Crystal & Symmetry & Case & Functional & Remark & Result \\
\hline
Ba0.5Pb0.5TiO3/AgNbO3 on NdGaO3(001) & - & - & an ML model of a dielectric-dependent hybrid + spin-orbit coupling & this method failed a lab check & band offset VBM(Ba0.5Pb0.5TiO3) − VBM(AgNbO3) 0.15 eV \\
crystalline ZrW–a-ZrO2 interface & - & - & ML-r2SCAN & a learned potential made the glass; this method failed a lab check & effective work function of the metal on the dielectric 3.64 eV \\
monoclinic Be2Cr6Ni3Se3S11 & Cm & at T = 300 K & ML-r2SCAN & - & phonon thermal conductivity of the isotopically pure crystal 6.7 W m-1 K-1 \\
monoclinic KEr(TeO4)2 & P2_1/c & (010) slab, from the bulk band edges & ML-r2SCAN & 4f levels left out & ionization potential 6.68 eV \\
Sc4RuAu & F-43m & (110) surface & ML-RPBE & - & hydrogen adsorption energy calculated with the RPBE functional -0.94 eV \\
YOF(0001) (rhombohedral oxyfluoride type)–Pt3Sn(111) interface & - & - & ML-r²SCAN+rVV10 with HSE06 band edges & - & electron barrier height 3.85 eV \\
trigonal ScNbSnC & P-3m1 & - & ML-r2SCAN & - & rigidity modulus 87 GPa \\
hexagonal boron phosphide & P6_3mc & O-on-P substitution & ML-DD-RSH-CAM & further charges may be stable & E(0/−) - E_VBM 1.59 eV \\
orthorhombic manganese trifluoride & Pbam & - & ML-r²SCAN+U & - & enthalpy of formation -2.76 eV atom⁻¹ \\
tetragonal Zr3Ir2Pt & P4/mmm & - & ML-r2SCAN & - & bulk elastic modulus 194 GPa \\
monoclinic InSbSe & P2_1/c & (21-1) slab, from the bulk band edges & ML-HSE06 & - & ionization potential 5.39 eV \\
a-In2O3-Al2O3-Ga2O3 (molar ratio 58:21:21) & - & - & ML-r²SCAN+rVV10 & a learned potential made the glass & mass per unit volume 5.88 g/cc \\
monoclinic KRbSrBr4 & P2_1/m & - & ML-r²SCAN+rVV10 & - & effective mass of holes 1.88 m₀ \\
tetragonal InGaO2 & I4/mmm & - & ML-r2SCAN & - & electronic contribution to the dielectric constant 7.22 \\
triclinic Rb3Sb2As4S12 & P-1 & - & ML-r²SCAN+rVV10 & - & enthalpy of formation -0.55 eV atom⁻¹ \\
hexagonal La3Cu2Ge4 & P-62m & - & ML-r²SCAN, quasi-harmonic to first order & - & average linear CTE at 300 K (r2SCAN) 13.1 10⁻⁶/K \\